Machine-learning estimates, not calculations

{"formula": "monoclinic HfO2", "case": "first-neighbour pair formed by substitutional Si on the Hf site and Sc on the Hf sublattice", "xc": "ML-predicted HSE06", "remark": "shallow levels aren't counted", "-1/-2 level, VBM-referenced [eV]": 4.89}
{"formula": "ZrO2", "sg": "P42/nmc", "case": "Hf interstitial in charge state +4, tetragonal", "xc": "estimated r2SCAN", "kinetic barrier to long-range diffusion [eV]": 2.6}
{"formula": "4H-SiC", "sg": "P63mc", "case": "C on Si's site next to interstitial Fe", "xc": "surrogate HSE06", "complex binding energy for total charge +2 [eV]": 1.75}
{"formula": "theta-Al2O3", "case": "interstitial H immediately neighbouring the Fe-on-Al substitution", "xc": "ML-estimated HSE06", "remark": "shallow levels aren't counted", "+2/+1 level relative to the VBM [eV]": 0.17}
{"formula": "alpha-quartz SiO2", "sg": "P3221", "case": "Li_Si substitution beside substitutional As on the Si sublattice", "xc": "ML-predicted HSE06", "remark": "shallow levels aren't counted", "charge transition level (-1/-2) below the conduction band minimum [eV]": 4.43}
{"formula": "diamond cubic Si", "sg": "Fd-3m", "case": "nearest-neighbour configuration of N at a site normally held by Si and interstitial Co", "xc": "ML-HSE06", "binding energy at E_F = the valence band's top [eV]": 0.18}
{"formula": "wurtzite GaN", "sg": "P63mc", "case": "V_Ga defect in the first coordination shell of substitutional Y on the Ga site", "xc": "ML-HSE06", "complex binding energy for total charge 0 [eV]": 0.57}
{"formula": "beta-Ga2O3", "sg": "C2/m", "case": "1NN complex of substitutional Li on the Ga site with the Ga interstitial", "xc": "surrogate HSE06", "remark": "shallow levels aren't counted", "E(+2/+1) − E_VBM [eV]": 0.72}